Calculated results with some random noise added

Crystal & Space group & System & Functional & Remark & Result \\
\hline
silicon & - & Au on Si's site next to Se on Si's site & approximate HSE06 & - & binding energy of the pair in charge state +1 1.69 eV \\
molybdenite (MoS2) & P63/mmc & Se occupying one S site adjacent to N at a site normally held by S & approximate HSE06 & N_S–Se_S(-1) has its parts in two layers & ε(0/-1) referenced to the valence band edge 0.4 eV \\
monoclinic HfO2 & - & Sn on the Hf sublattice next to Ca at a site normally held by Hf & approximate HSE06 & some electrons of Ca_Hf–Sn_Hf(-4) may be the host's own & fixed-charge binding energy (q = -4) -0.48 eV \\
wurtzite ZnO & P63mc & complex of an Ag atom occupying a Zn site and Ga replacing a Zn atom & approximate HSE06 & - & binding energy (positive if they attract) (Fermi level at the conduction band's bottom) 0.43 eV \\
zinc-blende ZnS & - & Al_Zn–V_Zn complex in the -1 charge state & approximate r2SCAN & - & diffusion barrier (in all three dimensions) 1.64 eV \\
Sc2O3 & Ia-3 & vacancy-mediated F diffusion, bixbyite, on O's site, paired with a vacancy of O, charge +1 & approximate r2SCAN & At the highest saddle the closed shell isn't the lowest electronic state & migration barrier (in all three dimensions) 2.56 eV \\
rock-salt MgO & - & vacancy of Mg next to a vacancy of Mg & approximate HSE06 & v_Mg–v_Mg(0) can rearrange into a lower defect; the host may rearrange around v_Mg–v_Mg(0) & binding energy in the neutral charge state 1.1 eV \\
wurtzite GaN & P63mc & As_N-Mg_Ga pair & approximate HSE06 & As_N–Mg_Ga can rearrange into a lower defect & 0/-1 level, VBM-referenced 1.54 eV \\
β-Ga2O3 & - & 1NN complex of Ge at a site normally held by Ga with C on the O sublattice & approximate HSE06 & C_O–Ge_Ga(+5) may not be converged; the host may rearrange around C_O–Ge_Ga(+5) & complex binding energy, C_O(+4) + Ge_Ga(+1) → C_O–Ge_Ga(+5) -1.67 eV \\
zinc-blende BAs & - & +3 state of La(i) & approximate r2SCAN & r2SCAN's barrier changed by -0.31 eV from the smaller supercell to the larger, so it may not be converged in the cell's size; The final single points moved r2SCAN's barrier by +0.19 eV, so it depends on the k-points, or on which electronic state a run finds & energy barrier for diffusion (excluding formation) (in all three dimensions) 2.05 eV \\
orthorhombic Si2N2O & - & C on N's site next to a vacancy of N & approximate HSE06 & C_N–v_N can rearrange into a lower defect; v_N(0) can rearrange into a lower defect; v_N can rearrange into a lower defect & stabilization energy of the pair in C_N(-1) + v_N(0) → C_N–v_N(-1) 0.86 eV \\
Al2O3 & - & Br interstitial with charge -1, θ-phase & approximate HSE06 & In r2SCAN a form with the displaced host atom further from the guest, or the host further rearranged, lies up to 0.5 eV below the lowest compact form & long-range migration barrier (along [0 1 0]) 0.72 eV \\
zinc-blende CdTe & - & As on Te's site next to As on Te's site & approximate HSE06 & - & binding energy evaluated at mid-gap -0.11 eV \\
zinc-blende GaAs & F-43m & complex of substitutional Sn on the Ga sublattice and the As vacancy & approximate HSE06 & Sn_Ga–v_As(-1) can rearrange into a lower defect; Sn_Ga–v_As can rearrange into a lower defect; v_As can rearrange into a lower defect & binding energy of the complex formed via Sn_Ga(+1) + v_As(-1) + e⁻ → Sn_Ga–v_As(-1) 1.56 eV \\
GeO2 & P3121 & F interstitial with charge +1, α-quartz & approximate HSE06 & - & migration enthalpy (along [0 0 1]) 1.2 eV \\
β-Si3N4 & - & complex of the Mg_Si substitutional defect and the P_Si substitutional defect at nearest-neighbour separation & approximate HSE06 & - & transition level below conduction band (-1/-3) 0.77 eV \\
zircon-type HfSiO4 & - & N on O's site next to Si on Hf's site & approximate HSE06 & - & binding energy (attraction positive) for N_O(+1) + Si_Hf(0) → N_O–Si_Hf(+1) 1.69 eV \\
germanium & - & Co interstitial in charge state +1, unpaired electrons: 2 & approximate r2SCAN & The search reached its limit of time before it had tried every likely hop, so a lower path is likelier than usual & activation energy for migration (in all three dimensions) 0.3 eV \\
α-quartz SiO2 & P3221 & Zr at a Si site beside substitutional S on the O sublattice & approximate HSE06 & - & complex binding energy for total charge -1 0.93 eV \\
monoclinic ZrO2 & - & La on Zr's site next to a vacancy of O & approximate HSE06 & the host may rearrange around La_Zr(+2) & binding energy evaluated at the host's own trapped hole's level 0.18 eV \\
rutile (TiO2) & - & Ga substituting for Ti adjacent to one H atom in an interstitial position & approximate HSE06 & sensitive to the host's soft mode & equilibrium binding energy at mid-gap 0.15 eV \\
zircon (ZrSiO4) & - & P_Si-V_Zr pair & approximate HSE06 & P_Si–v_Zr can rearrange into a lower defect; v_Zr(-4) may not be converged & reaction energy gain for P_Si(+1) + v_Zr(-4) → P_Si–v_Zr(-3) 1.33 eV \\
hexagonal La2O3 & - & nearest-neighbor pair of a missing O atom and N at an O site & approximate HSE06 & a level of N_O–v_O may be missing & binding energy (positive if they attract) (N_O(-1) + v_O(0) → N_O–v_O(-1)) 0.43 eV \\
Ru & - & Ga_Ru with a neighbouring V_Ru, hcp & approximate r2SCAN & - & diffusion barrier (in all three dimensions) 2.41 eV \\
bixbyite In2O3 & - & Mo_In-N_O pair & approximate HSE06 & the host may rearrange around Mo_In–N_O(+7); Mo_In–N_O(+7) may not be converged; the host may rearrange around Mo_In–N_O(+4) & thermodynamic +7/+4 level above the valence band 0.15 eV \\
CuAu-type InGaAs2 & - & nearest-neighbour configuration of the S_As substitutional defect and the In vacancy, an ordered alloy & approximate HSE06 & - & 0/-1 level, VBM-referenced 0.14 eV \\
TaC & - & substitutional Mn on the Ta sublattice diffusing with a Ta vacancy, rock-salt & approximate r2SCAN & The lowest form has the vacancy as far from the guest as the definition allows, so they may repel, and be kept together only by the definition & energy barrier for diffusion (excluding formation) (in all three dimensions) 4.58 eV \\
HfZrO4 & Pc & F replacing an O atom next to W at a Hf site, an ordered alloy & approximate HSE06 & - & +3/+2 level relative to the VBM 2.22 eV \\
cuprite Cu2O & - & Mg on the Cu sublattice paired with one Cl atom in place of a host O atom at nearest-neighbour distance & approximate HSE06 & Cl_O–Mg_Cu can rearrange into a lower defect & binding energy of the complex formed via Cl_O(+1) + Mg_Cu(+1) → Cl_O–Mg_Cu(+2) -0.88 eV \\
litharge-type SnO & - & N occupying one O site with the V_O defect as its nearest neighbour & approximate HSE06 & - & equilibrium binding energy at the conduction band's bottom 0.06 eV \\
wurtzite AlN & - & Ga on Al's site next to Zn on Al's site & approximate HSE06 & - & binding energy (Fermi level at mid-gap) -0.12 eV \\
zinc-blende SiGe & F-43m & V_Ge vacancy, an ordered alloy & approximate HSE06 & v_Ge(+1) can rearrange into a lower defect; v_Ge(0) can rearrange into a lower defect; at or just beyond a band edge in HSE06 & transition level for +1/0 relative to the VBM -0.7 eV \\